Values estimated by a neural network for possibly hypothetical materials:

We ran ML-r²SCAN on Lu4O11Ta2 (P-1) and found that its Fröhlich coupling constant α for electrons is 5.5. We ran ML-r²SCAN on Ba3PdO2(BO3)2 (C2/m) and found that its Fröhlich coupling constant α for electrons is 5.2.